Surrogate-model predictions

Crystal	Method	Remark	Work of separation [J/m^2]
Pd(001) on molybdenum disilicide-type MoSi2(101)	ML-r2SCAN+rVV10	this method has passed no lab check, and failed one on pairs that react	4.43
Nb6C5(11-1)/Cu2HgSiTe4(103) interface	ML-r2SCAN+rVV10	this method failed a lab check: work of separation	2.43
TiN(100)/Ni3Ge(110) interface	ML-r2SCAN+rVV10	-	2.8
Cmce Ga(111) on F-43m LiAlGe(110)	ML-r2SCAN+rVV10	this method failed a lab check: work of separation	1.42
K(110)/monoclinic BiVO4(010) interface	ML-r2SCAN+rVV10	this method failed a lab check: work of separation	1.15
GaAs(110)/CaTiO3(001) interface	ML-r2SCAN+rVV10	-	1.13
MgGeP2(110)/CuAlSe2(110) interface	ML-r2SCAN+rVV10	-	1.49
Ag3PS4(010)/SnSb2Te4(0001) interface	ML-r2SCAN+rVV10	-	0.28
Cu15Si4(110)/Hf(10-10) interface	ML-r2SCAN+rVV10	-	3.9
ThSiO4(110)/CsAgO(100) interface	ML-r2SCAN+rVV10	-	0.82
YbSi2(10-11)/NbB2(0001) interface	ML-r2SCAN+rVV10	-	3.74
P4/mmm TiAlN2(001) [rock salt (100)] on Cmme Pb2OClF(010)	ML-r2SCAN+rVV10	this method failed a lab check: work of separation	0.74
LaS(100)/CaCN2(01-12) interface	ML-r2SCAN+rVV10	this method failed a lab check: work of separation	0.72
BaMoO3(100)/tetragonal BaTiO3(100) interface	ML-r2SCAN+rVV10	this method failed a lab check: work of separation	2.95
MgAl2O4(111)/InVO4(010) interface	ML-r2SCAN+rVV10	-	1.36
Ce(001) on rock salt-type VN(001)	ML-r2SCAN+rVV10	this method has passed no lab check, and failed one on pairs that react	2.51
In(110)/ScRh3(111) interface	ML-r2SCAN+rVV10	-	2.87
Tm2O2S(0001)/ScPO4(100) interface	ML-r2SCAN+rVV10	-	1.14
P-6m2 NbN(10-11) on R3c BiFeO3(11-20)	ML-r2SCAN+rVV10	this method failed a lab check: work of separation	3.15
P-3m1 BaMg2P2(0001) on I-42d SiO2(101)	ML-r2SCAN+rVV10	-	1.72
P4/mmm PdHg(101) on R-3m KErTe2(10-14)	ML-r2SCAN+rVV10	this method failed a lab check: work of separation	0.91
YMg(110)/LaZn5(0001) interface	ML-r2SCAN+rVV10	-	2.59
CuAu(001)/AcH2(111) interface	ML-r2SCAN+rVV10	-	2.15
Pmmn Cu3Al(100) on P42/mnm CrO2(110)	ML-r2SCAN+rVV10	-	2.09